Neural-network predictions for possibly hypothetical materials

We ran ML-r2SCAN+rVV10 on tetragonal intermetallic NdCuBi2 (space group #129) and found that its plasma frequency ω_p is 4.8 eV.
When orthorhombic rubidium tin phosphide Rb5SnP3 (space group #62) is calculated with ML-r2SCAN, the G is 9 GPa.
When triclinic cesium copper manganese chloride Cs2CuMnCl6 (space group #2) is calculated with ML-r2SCAN+U+rVV10, the CBM effective mass is 2.0 m_0.
We ran an ML model of the study of adsorption in HSE06+D4 (starting from r2SCAN's structures) on tetragonal ordered Sn0.25Ge0.5Si0.25(102) surface (space group #122) and found that its HSE06+D4 adsorption energy of sulfur is -0.9 eV.
When rhombohedral barium calcium uranium oxide Ba2CaU3O12 (space group #166) is calculated with ML-HSE06, the estimated band gap is 3.8 eV.
When the CrB-structured YSi(111)–Pt3Sn(111) interface is calculated with ML-r2SCAN+rVV10 (remark: this method failed a lab check), the ideal work of separation (W_sep) is 3.1 J m-2.
When monoclinic Mo1 O5 Sn1 (space group #15) (at a temperature of 300 K) is calculated with ML-r2SCAN, the lattice contribution to thermal conductivity in the isotopically pure limit is 3.2 W m-1 K-1.
We ran ML-r2SCANh on triclinic lithium silver selenide Li5AgSe3 (space group #2) and found that its heat of formation is -1.2 eV per atom.
We ran ML-HSE06 on monoclinic K1 O6 Sb1 Sr3 (space group #8) and found that its estimated band gap is 4.5 eV.
When orthorhombic ordered Ti0.5Hf0.5O2 (space group #74) (temperature: 300) is calculated with ML-r2SCAN, the mean κ_lat at 300 K with no phonon–isotope scattering (r2SCAN phonon BTE) is 6 W m-1 K-1.
When amorphous Al48Ti29Hf23 oxide is calculated with ML-r2SCAN with HSE06's shift (remark: a learned potential made the glass; this method failed a lab check), the estimated Tauc gap energy E_T is 4.3 eV.
When the (100) surface of Ti2PdC (space group Cmcm) is calculated with ML-PBEsol, the γ_surf is 2.3 J m-2.
When the (010) surface of CuTi3 (space group Cmcm) is calculated with ML-PBEsol, the WF is 4.1 eV.
We ran ML-r2SCAN+rVV10 on amorphous Sb32Si9Ge15Te44 (remark: a learned potential made the glass) and found that its material density is 5.5 g/cm^3.
When CaIn2Te4 (space group I-4) is calculated with ML-r2SCAN+rVV10, the bulk modulus B_0 is 21 GPa.
We ran ML-r2SCAN on Ta3Hf in contact with amorphous ZrO2 (remark: a learned potential made the glass; this method failed a lab check) and found that its effective metal work function is 3.8 eV.
We ran ML-r2SCAN and r2SCAN+rVV10 on orthorhombic potassium strontium magnesium phosphide K2SrMgP2 (space group #26) and found that its high-frequency dielectric constant is 6.1.
When a monoclinic LuTaO4(010)/cubic KCl(100) junction is calculated with ML-r2SCAN+rVV10 (remark: this method failed a lab check), the separation work is 0.4 J m-2.
When amorphous Y65Si25Sc6Al4 oxide is calculated with an ML model of a learned potential, the mass density ρ_m is 4.4 g/cm^3.
We ran an ML model of a learned potential on amorphous Sb95La5 oxynitride with 10% N and found that its mass density ρ_m is 5.0 g/cm^3.
We ran ML-r2SCAN on orthorhombic manganese palladium boride MnPdB4 (space group #55) and found that its bulk modulus B_0 is 212 GPa.
When amorphous P20Sb5Te66Se9 is calculated with ML-r2SCAN with HSE06's shift (remark: a learned potential made the glass; this method failed a lab check), the estimated Tauc gap energy E_T is 0.6 eV.
We ran ML-r2SCAN+rVV10 on rhombohedral calcium gallium arsenide CaGa2As2(0001) surface (space group #166) and found that its γ_surf is 1.0 J m-2.
We ran ML-r2SCAN on TcSb in contact with amorphous Al2O3 (remark: a learned potential made the glass) and found that its unrelaxed work of adhesion is 0.2 J m-2.
We ran ML-r2SCAN on orthorhombic beryllium aluminum sulfide BeAl2S4(210) surface (space group #62) and found that its γ_surf is 0.6 J m-2.
We ran ML-r2SCAN+rVV10 with HSE06 band edges on cubic NaCl(100)/hexagonal InGaO3(11-20) and found that its valence-band offset (NaCl minus InGaO3) is -0.9 eV.
We ran ML-r2SCAN on Ca and Pt on each other's sites in Ca2Pt (space group P3) (charge: 0) and found that its ΔE for site exchange of a nearby atom pair is 3.4 eV.
When tetragonal ordered Mg0.5Cd0.5Se (space group #115) is calculated with ML-r2SCAN+rVV10 (remark: without LO-TO splitting), the highest Γ-point phonon frequency is 290 cm⁻¹.
When crystalline TiWC2 in contact with amorphous ZrO2, with 7 O/nm² at the interface is calculated with ML-r2SCAN (remark: a learned potential made the glass; this method failed a lab check), the effective metal work function is 4.1 eV.
When Ca and V on each other's sites in triclinic intermetallic CaV4Au8 (space group #2) (charge: 0) is calculated with ML-r2SCAN+U, the ΔE for site exchange of a nearby atom pair is 1.2 eV.
When cubic intermetallic YTiBe2Ni16 (space group #221) is calculated with ML-r2SCAN, the bulk modulus B_0 is 191 GPa.
We ran ML-r2SCAN+rVV10 on PtAg4 (space group C2/c) and found that its heat of formation is 0.0 eV per atom.